# Approximate values from a learned model for possibly hypothetical materials (not calculations)

formula; functional; remark; formation energy [eV atom⁻¹]
glassy Si–Te–Se (41 at.% Si, 7 at.% Te and 52 at.% Se); ML-r2SCAN+D3; a learned potential made the glass; -0.30
amorphous Si57Al24Ag19 oxide; ML-r2SCAN; a learned potential made the glass; -2.72
glassy Mg-Si-Ta-O-N (cation ratio Mg:Si:Ta = 54:33:13, N/(N+O) = 0.21); ML-r2SCAN; a learned potential made the glass; -2.50
glassy GeYAlOx (Ge:Y:Al = 62:26:12); ML-r2SCAN; a learned potential made the glass; -2.62